## monoclinic NiSe₆V₂ [C2/m], (201̄) face
ML-r2SCAN+rVV10 results
surface energy: 0.20 J/m2

## β-Al₀.₂₅In₀.₂₅Ga₁.₅O₃/β-In₀.₅Al₀.₅GaO₃ heterostructure, coherently strained to (2̄01)-oriented β-Al₀.₂₅Ga₁.₇₅O₃
an ML model of a dielectric-dependent hybrid with spin–orbit coupling results
remark: this method failed a lab check
hole barrier from the first layer into the second: -0.29 eV

## tetragonal La₄Po₃Pt [I4/mmm]
ML-r2SCAN+rVV10 results
shear modulus: 23.1 GPa

## hexagonal Bi₂O₁₂W₃ [P6₃]
ML-HSE06 results
predicted band gap: 4.36 eV

## orthorhombic CuO₃Sr₂ [Immm], interchange of one Sr atom and one Cu atom, charge: 0
ML-r2SCAN results
energy to exchange two nearby atoms: 4.40 eV

## Si21.7La13.6Y3.5O45.3N15.9 glass
an ML model of a learned potential results
density: 4.43 g/cm³

## orthorhombic CaGeSc [Pnma]
ML-r2SCAN results
bulk modulus: 55 GPa

## GdWN3 [C2/c], neutral N vacancy, N-rich
ML-r2SCAN results
formation energy: 3.18 eV

## orthorhombic BaZnF₄ (010)/perovskite YScO₃ (001) heterojunction
ML-r2SCAN+rVV10 with HSE06 band edges results
valence offset (film less substrate): -3.14 eV

## Pa-3 RuS2(100) on Fm-3m KH(110)
ML-r2SCAN+rVV10 with HSE06 band edges results
valence offset (film less substrate): 0.65 eV

## BeThN [Cmcm], (101) surface
ML-r2SCAN results
work function: 2.66 eV

## Na3Sn2GeP3 [P31m], (11-20) surface
ML-r2SCAN+rVV10 results
ionization energy: 3.95 eV

## Si (100)–MgCu₂ interface, with P segregated at the interface
ML-r2SCAN with HSE06 band edges results
remark: this method failed a lab check
electron barrier: 0.32 eV

## cubic CuMgNi₆ [Fm3̄m]
ML-r2SCAN results
bulk modulus: 176 GPa

## tetragonal YPO₄ (110)/rhombohedral CaSnF₆ (112̄0)
ML-r2SCAN+rVV10 results
remark: this method failed a lab check
work of separation: 1.00 J/m²

## cubic Co₂MnTi [Fm3̄m], interchange of one Co atom and one Mn atom, charge: 0
ML-r2SCAN results
energy to exchange two nearby atoms: 0.41 eV